LaS2 [P21/c], La vacancy, in the growth that favours it most by ML-r2SCAN+rVV10 with HSE06 band edges (remark: further charges may be stable) => formation energy with Fermi level in mid gap 1.60 eV
amorphous SiLaYOxNy (Si:La:Y = 43:34:23, O:N = 66:34) by an ML model of a learned potential => density 4.81 g/cm³
amorphous SiO2/HfO2 with an oxide layer of 75% Be and 25% Te by ML-r2SCAN (remark: a learned potential made the glass; this method failed a lab check; the HfO2 is largely crystalline) => threshold shift -0.112 V
SnSc2Se [Pmmn] by ML-r2SCAN => bulk modulus 72 GPa
Al35Ge2WAu14 [Cmmm] by ML-r2SCAN => estimated band gap 0.00 eV
P-4m2 InGaP2(001) [zincblende (100)] with a P312 SrGeTeO6(0001) overlayer by ML-r2SCAN+rVV10 with HSE06 band edges => valence offset (film less substrate) -3.86 eV
single-layer SnSe2/Os(0001) interface by ML-r2SCAN+rVV10 => unrelaxed work of separation 5.05 J/m²
Cd0.875Mg0.125Se0.25Te0.75/ZnMgTe (Zn fraction 0.5) heterojunction grown on CdTe(110) by ML-HSE06 + SOC (remark: this method failed a lab check) => electron barrier from the first layer into the second 0.72 eV
ScYS3 [R-3], neutral missing sulfur atom, S-rich by ML-r2SCAN+rVV10 => defect formation energy 4.79 eV
CdPtF6 [R-3] by ML-r2SCAN => static permittivity 5.19
HgTeO4 [Pmn2_1] by ML-r2SCAN => electronic permittivity 4.98
CdSrSi2As4 [I-4], (121) surface plane by ML-r2SCAN => surface energy 0.55 J/m²